Estimated by a model fitted to DFT

1. m-HfO2, Lu_Hf-Mg_Hf complex: surrogate HSE06 (remark: shallow levels aren't counted) depth of the +2/+1 level below the CBM 5.52 eV
2. YOF in R-3m, Zr(i), q = +4, rhombohedral: ML-estimated r2SCAN rate-limiting migration barrier 2.55 eV
3. c-Si, Cu at an interstitial site and one Bi atom in place of a host Si atom on neighbouring sites: estimated HSE06 (remark: shallow levels aren't counted) ε(+2/+1) measured down from the conduction band edge 0.52 eV
4. Ge in Fd-3m, Ti migration by the interstitial mechanism, diamond-cubic, charge 0: ML-estimated HSE06 rate-limiting migration barrier 1.11 eV
5. wurtzite GaN, Ge on Ga's site next to I on N's site: ML-HSE06 binding energy, neutral complex from neutral partners 0.36 eV
6. In0.5Ga0.5As, with In and Ga in alternate (001) planes (the real alloy is mostly random), S substituting for As adjacent to one Al atom in place of a host In atom: ML-estimated HSE06 binding energy, neutral complex from neutral partners -0.09 eV
7. alpha-Al2O3, C replacing an Al atom paired with an extra, interstitial F atom: surrogate HSE06 (remark: shallow levels aren't counted) E(0/-2) − E_VBM 5.32 eV
8. 4H-SiC in P63mc, single Al atom replacing Si next to the Na interstitial: surrogate HSE06 neutral complex dissociation energy 3.61 eV
9. zinc-blende SiGe in F-43m, Fe_i-H_i pair, an ordered alloy: ML-predicted HSE06 equilibrium binding energy at mid-gap 0.91 eV
10. hexagonal La2O3 in P-3m1, first-neighbour pair formed by one Lu atom in place of a host La atom and an empty La lattice site: ML-HSE06 binding energy with pair and constituents neutral 0.31 eV
11. Si2N2O in Cmc21, Se-on-O substitution in the first coordination shell of As on the N sublattice: ML-estimated HSE06 complex binding energy with E_F at the valence band's top 0.26 eV
12. zinc-blende GaP, first-neighbour pair formed by Y substituting for Ga and the F_i defect: ML-HSE06 (remark: shallow levels aren't counted) energy of the +1/-1 transition above the valence band top 0.37 eV
13. zinc-blende GaAs, Ge on the Ga site next to a Nb_Ga substitution: surrogate HSE06 (remark: shallow levels aren't counted) position of the +2/+1 level above the VBM 0.42 eV
14. BeO, mobile interstitial Cr in the 0 charge state, wurtzite: ML-r2SCAN migration barrier 1.09 eV
15. c-BN, nearest-neighbor pair of Cl in place of one N atom and C at a N site: estimated HSE06 binding energy (positive if they attract) (between neutral defects) 4.95 eV
16. quartz-type GeO2, Ti on Ge's site next to interstitial Cu: estimated HSE06 complex binding energy, Ti_Ge(0) + Cu_i(-1) → Ti_Ge–Cu_i(-1) 0.53 eV